- Tl2Mo4O13 (R3), at 300 K: ML-r2SCAN+U heat-capacity-weighted anharmonic phonon linewidth as a percentage of frequency 5.72
- Zr₂Pd₂In (Cmcm, orthorhombic): ML-r2SCAN rms Fermi velocity ⟨v_F²⟩^(1/2) 3.55 ×10⁵ m/s
- Fr₂Cr₂HAsO₁₀ (P3₂, trigonal): ML-r2SCAN shifted to the HSE06 gap direct absorption onset at α = 10 μm⁻¹ 4.61 eV
- Ba3Br2F4 (I4/mmm): ML-r2SCAN predicted smallest direct band-gap energy E_g,dir 5.63 eV